Approximate values from a learned model for real and hypothetical materials (not calculations).

## monoclinic PdGeTeSe<sub>2</sub> [#12]
ML-r2SCAN+rVV10 results
conduction-band effective mass: 0.38 m_e

## triclinic PtSb<sub>32</sub>O<sub>47</sub> [#1]
ML-r2SCAN results
conduction-band effective mass: 7.3 m_e

## triclinic La<sub>4</sub>Bi<sub>2</sub>Se<sub>4</sub>S<sub>3</sub>O<sub>2</sub> [#2]
ML-r2SCAN results
conduction-band effective mass: 0.63 m_e

## monoclinic Rb<sub>4</sub>Ti<sub>2</sub>(PO<sub>4</sub>)F<sub>9</sub> [#14]
ML-r2SCAN results
conduction-band effective mass: 48 m_e